| crystal | space group | system | method | result |
|---|---|---|---|---|
| rhombohedral Fe-Nb-Al compound Fe2NbAl2 | R-3m | - | ML-DFT-r2SCAN | interband part of Im ε(ω) at a photon energy of 0.5 eV 47 |
| hexagonal DyGeZn | P-62m | - | ML-DFT-r2SCAN | minimum unscreened plasma energy over polarizations 2.1 eV |
| rhombohedral Ti-Zn-Ga-Rh compound TiZn2GaRh4 | R-3m | - | ML-DFT-r2SCAN | minimum unscreened plasma energy over polarizations 3.8 eV |
| orthorhombic Nb12Al3As (niobium aluminum arsenide) | Pmmm | - | ML-DFT-r2SCAN | predicted energy gap including spin-orbit interaction 0.0 eV |
| Cs2KYCl6 | P21/c | - | ML-r2SCAN+rVV10 | predicted Eg (direct) 5.9 eV |
| PaAlVFe5Pd15 | C2/m | - | ML-DFT-r2SCAN | unscreened Drude plasma frequency ħω_p 3.1 eV |
| ScHfZn4 | Pmmm | - | ML-DFT-r2SCAN | ρλ figure of merit along the worst transport axis 16 ×10⁻¹⁶ Ω m² |
| orthorhombic GdOsB2 (gadolinium osmium boride) | Pnma | - | ML-DFT-r2SCAN | stiffness matrix element C13 138 GPa |
| orthorhombic Pd-Ga-Y compound Pd6GaY | Cmmm | - | ML-DFT-r2SCAN | elastic anisotropy index Aᵁ 1.1 |
| tetragonal Ca-Zn compound CaZn | P4/mmm | - | ML-DFT-r2SCAN | stiffness matrix element C66 26 GPa |
| trigonal SrSb2S6 | P-31m | absolute temperature 300 K | ML-DFT-r2SCAN | phonon thermal conductivity for a grain size of 100 nm 2.8 W/(m·K) |
| hexagonal SbNi2Se2 | P63/mmc | - | ML-r2SCAN+rVV10 | unscreened Drude plasma frequency ħω_p 3.5 eV |
| orthorhombic Y-Zn-In compound YZn2In2 | Pmmn | - | ML-DFT-r2SCAN | R at λ = 633 nm 62 % |
| YMn4V6Cr2Pt6 | C2 | - | ML-DFT-r2SCAN | bulk resistivity × electron mean free path 26 ×10⁻¹⁶ Ω m² |
| hexagonal Nd3Co13B2 (neodymium cobalt boride) | P6/mmm | - | ML-DFT-r2SCAN | ρλ figure of merit along the worst transport axis 20 ×10⁻¹⁶ Ω m² |
| La12AlBi9Se2 | Pmmm | - | ML-r2SCAN+rVV10 | unscreened Drude plasma frequency ħω_p 2.3 eV |